Estimated by a model fitted to DFT

With ML-r2SCAN+rVV10, we obtain for a film of Au (111) on TaB (101) (CrB type) (remark: this method has passed no lab check, and failed one on pairs that react) a work of interfacial separation per unit area of 2.88 J/m2.

With ML-r2SCAN+rVV10, we obtain for a film of hexagonal NiSb (0001) on cubic Ir (110) an interface separation energy of 4.43 J/m2.

With ML-r2SCAN+rVV10, we obtain for a film of cubic ScS (100) on cubic HfC (100) an interface separation energy of 1.05 J/m2.

With ML-r2SCAN+rVV10, we obtain for P4/mmm CoPt(001) on P-3m1 MgCl2(0001) (remark: this method failed a lab check: work of separation) an interface separation energy of 0.2 J/m2.

With ML-r2SCAN+rVV10, we obtain for Fd-3m PrMg2(110) on Pm-3m NiAl(110) an interface separation energy of 2.43 J/m2.

Calculations on a film of half-Heusler VFeSb (110) on cubic CuI (110) with ML-r2SCAN+rVV10 yield an interface separation energy of 1.58 J/m2.

With ML-r2SCAN+rVV10, we obtain for a film of CsCl-type NdCd (110) on columbite CaNb2O6 (100) (remark: this method failed a lab check: work of separation) an interface separation energy of 1.17 J/m2.

With ML-r2SCAN+rVV10, we obtain for a film of V (110) on Pd2Si (0001) (Fe2P type) (remark: this method has passed no lab check, and failed one on pairs that react) a work of interfacial separation per unit area of 3.96 J/m2.

With ML-r2SCAN+rVV10, we obtain for a film of cubic YP (100) on hexagonal LaSeF (10-10) (remark: this method failed a lab check: work of separation) an interface separation energy of 0.9 J/m2.

With ML-r2SCAN+rVV10, we obtain for a film of bcc V (110) on monoclinic SrGeO3 (10-1) (remark: this method failed a lab check: work of separation) an interface separation energy of 2.41 J/m2.

Calculations on a film of hexagonal YB2 (10-11) on hexagonal InGaO3 (0001) with ML-r2SCAN+rVV10 (remark: this method failed a lab check: work of separation) yield an interface separation energy of 2.55 J/m2.

With ML-r2SCAN+rVV10, we obtain for a film of cubic RhSi (100) on hexagonal GaN (10-10) (remark: this method failed a lab check: work of separation) an interface separation energy of 2.12 J/m2.